{"compound": "Ca6MgZr(InO3)6", "space_group": "#148", "method": "ML-DFT (r2SCAN)", "mean lattice thermal conductivity with one isotope of each element at 300 K by the Boltzmann equation in r2SCAN [W/(m K)]": 4.6}
{"compound": "ScV3O9", "space_group": "C2/c", "system": "at 300 K", "method": "ML-r2SCAN+U", "isotopically pure lattice thermal conductivity [W/(m K)]": 1.66}